Estimates, from a fitted model

For each compound: ML-estimated band gap [eV]; ML-estimated Debye temperature Θ_D [K]
Mg0.97Mn0.03O2H2: 5.31, 570
GaSb0.2As0.8: 0.96, 320
Tl2ZnZrSe4: 1.27, 170
CaCe3O7: 3.35, 440
SrTiTe0.02O2.98: 3.13, 510
Rb3Hf2P5S18: 2.76, 200
In13Cs9S24: 3.20, 170
RbDyCdS3: 3.18, 210
Zn2.85Ni0.15N2: 1.51, 420
Ba2AsSbS5: 1.95, 220
K2.97Ag0.03BP2: 2.27, 220
In0.97C0.03N: 0.96, 390
SnTeS4: 1.61, 210
Tl0.635Rb0.62Ge0.3375Si0.0375S2: 2.33, 160
ZrFeHg3Br3Cl9: 2.60, 130
Nd3.88Eu0.12Se3O4: 1.80, 270
Na6Sc2Sn2S11Hg: 2.27, 280
Cd0.3Zn0.7O: 2.67, 350
RbSbZnS3: 2.40, 190
Ag7PO6 (Pna2_1): 1.81, 190
Rb2La2Sb2S9: 2.30, 210
Au2SnNa2S4: 2.56, 150
V2Na2SO9: 2.51, 410
Pb4Dy3S8Cl: 1.57, 220
In1.12As0.88Se0.015: 0.38, 220
ScH3: 2.38, 710
TiCuH2S4: 1.27, 290
TlTbSe4: 1.22, 180
KAsS2: 2.23, 190
CuMnLa2O6: 0.99, 390
CuAuCl4: 1.61, 150
CoK2Br4: 3.33, 150